Surrogate-model predictions

4H-SiC, C in place of one Si atom next to Fe substituting for Si; surrogate HSE06 (remark: shallow levels aren't counted); transition level above valence band (0/-1): 1.2 eV
ZrO2, Ga on Zr moving with a neighbouring V_Zr with charge -5, tetragonal; ML-r2SCAN; migration energy: 2.76 eV